According to ML-r²SCAN+rVV10, the SrO (110)–TiN (001) interface (remark: this method failed a lab check) has a separation work of 1.22 J m-2.